A fitted model's guesses for possibly hypothetical materials (not first-principles results).

Calculations on monolayer α-In2Se3 (tetrahedral In down) on Pd(110) with ML-r2SCAN+rVV10 with HSE06 band edges (remark: this method failed a lab check) yield a ΦBn of 0.51 eV.
With ML-r²SCAN, we obtain for Mg in Cu at 900 K a grain-boundary segregation free energy ΔG_seg of -0.44 eV.
With ML-r²SCAN, we obtain for triclinic CuGaCOCl₄ in P-1 a B0 of 8.0 GPa.
With ML-r2SCAN and r2SCAN+rVV10, we obtain for Y4In2Te6S3 in Fddd a high-frequency dielectric constant of 7.69.
Calculations on the (104) surface plane of tetragonal DyBi₂O₄Cl in P4/mmm (from the bulk band edges) with ML-HSE06 (remark: 4f levels left out) yield an IP of 6.45 eV.
With ML-r2SCAN+rVV10 with HSE06 band edges, we obtain for the Fm-3m TiN (100)/Pna2₁ LiB₃O₅ (100) contact (remark: this method failed a lab check) a ΦBn of 2.48 eV.
With ML-r²SCAN, we obtain for the (0001) surface of Ce3AlN in P63/mmc a vacuum work function of 3.24 eV.
With ML-r2SCAN+rVV10 with HSE06 band edges, we obtain for the I4₁/amd TaBO₄ (100)/C2/m MnAsSe₃ (001) heterojunction a barrier height for holes going from TaBO₄ to MnAsSe₃ of -3.24 eV.
With ML-r2SCAN+rVV10, we obtain for the (100) surface plane of tetragonal Zr₄Pt₂C in P4/nnc a vacuum work function of 3.48 eV.
Calculations on an YNi₃/β-Ga₂O₃ (001) Schottky contact with ML-r2SCAN with HSE06 band edges (remark: this method failed a lab check) yield a ΦBn of -0.03 eV.
With ML-r2SCAN+rVV10, we obtain for a two-layer GeP₂S₆ slab (remark: this method failed a lab check) a separation energy per unit area of 0.259 J m⁻².
With ML-r²SCAN, we obtain for hexagonal Mg₂CdAl in P6₃/mmc a G of 26.7 GPa.
Calculations on tetragonal MnOsAl₃ in P4/mmm with ML-r²SCAN yield a predicted energy band gap of 0.00 eV.
With ML-r2SCAN+rVV10, we obtain for a two-layer SnTe slab (remark: this method failed a lab check) a separation energy per unit area of 0.387 J m⁻².
Calculations on the Ag–O antisite pair in rhombohedral Y₃ScAg₅O in R-3m (charge: 0) with ML-r²SCAN yield an energy cost of swapping two nearby atoms of 2.12 eV.
Calculations on amorphous Ti31Te69 with ML-r2SCAN+rVV10 (remark: a learned potential made the glass) yield a ΔE_form of -0.41 eV atom⁻¹.
With ML-r²SCAN, we obtain for the (100) surface plane of tetragonal Ca₅O₂Sb in I4/mcm a vacuum work function of 2.65 eV.
Calculations on amorphous (La₂O₃)₀.₄₇₁(MgO)₀.₄₁₂(SiO₂)₀.₁₁₈ with ML-HSE06 (remark: a learned potential made the glass) yield a predicted band gap (tail states included) of 4.83 eV.
With an ML model of a learned potential, we obtain for amorphous As21Ge10S69 a density of 2.61 g/cm^3.
Calculations on K0.5Na0.5TaO3/LaAl0.75Y0.25O3 on K0.5Ag0.5Ta0.25Nb0.75O3(001) with an ML model of a dielectric-dependent hybrid with spin–orbit coupling (remark: this method failed a lab check) yield a barrier height for holes going from K₀.₅Na₀.₅TaO₃ to LaAl₀.₇₅Y₀.₂₅O₃ of -0.13 eV.
With ML-r²SCAN, we obtain for SiO₂/HfO₂ (amorphous, oxide dipole layer with Ga/La = 75/25) (remark: a learned potential made the glass; this method failed a lab check; the HfO2 is largely crystalline) a ΔVt of -0.154 V.
With ML-r2SCAN+rVV10, we obtain for amorphous Ba₀.₅₂P₀.₃₃Ca₀.₁₅O₀.₄₈₇N₀.₆₇₂ (remark: a learned potential made the glass) a tensile modulus of 47.4 GPa.
Calculations on bilayer Sb2O3 with ML-r2SCAN+rVV10 (remark: this method failed a lab check) yield a separation energy per unit area of 0.349 J m⁻².
Calculations on interstitial Ba (Baᵢ) in triclinic BaZnP₂O₇ in P-1 with ML-DD-RSH-CAM (remark: further charges may be stable) yield a (+1/0) defect level above the top of the valence band of 6.20 eV.
With ML-r2SCAN+rVV10, we obtain for the Fm-3m VN (100)/Pnnm OsP₂ (101) interface (remark: this method failed a lab check) a work of separation per unit area of 2.05 J m⁻².
With ML-HSE06+D3, we obtain for tetragonal BBePdGeSe₄ in I-4 a formation energy of -0.31 eV atom⁻¹.
With ML-r2SCAN+rVV10, we obtain for trigonal LiBiS₂ in P3m1 a predicted energy band gap of 1.93 eV.
With an ML model of a dielectric-dependent hybrid with spin–orbit coupling, we obtain for a PbTiO₃/SrGeO₃ heterostructure on LSAT(001) (remark: this method failed a lab check) a barrier height for holes going from PbTiO₃ to SrGeO₃ of 1.24 eV.
Calculations on the P6₃mc BeO (10-10)/Pm-3m LaPd₃ (100) interface with ML-r2SCAN+rVV10 (remark: this method failed a lab check) yield a work of separation per unit area of 1.46 J m⁻².
Calculations on amorphous Ta₂O₅-doped SiO₂ (2 mol% Ta₂O₅) with ML-r²SCAN (remark: a learned potential made the glass) yield an energy of formation per atom of -2.92 eV atom⁻¹.
Calculations on hexagonal Ta₃NbSe₈ in P6₃/mmc with ML-r²SCAN yield a formation energy of -0.95 eV atom⁻¹.
With an ML model of a dielectric-dependent hybrid with spin–orbit coupling, we obtain for an AgTa₀.₇₅Nb₀.₂₅O₃/AgTa₀.₅Nb₀.₅O₃ heterostructure on KTaO₃(001) (remark: this method failed a lab check) a barrier height for electrons going from AgTa₀.₇₅Nb₀.₂₅O₃ to AgTa₀.₅Nb₀.₅O₃ of -0.16 eV.